According to ML-r2SCAN, tetragonal zinc aluminum telluride (space group I-42m) has a high-frequency dielectric constant ε_∞ (r2SCAN) of 7.35.